Estimated by a model fitted to DFT

{"formula": "ferroelectric orthorhombic hafnia", "case": "pair made of a barium substitutional on hafnium and an yttrium substitutional on hafnium", "xc": "ML-predicted hybrid DFT (HSE06)", "Eb (neutral defects, energy cost of separating the pair) [eV]": 0.47}
{"formula": "3C-silicon carbide", "sg": "F-43m, #216", "case": "pair made of an indium substitutional on carbon and a sulfur substitutional on carbon", "xc": "surrogate hybrid DFT (HSE06)", "Eb (In(C) (q = 0) + S(C) (q = +2) -> (In(C)–S(C)) (q = +2), energy cost of separating the pair) [eV]": 0.13}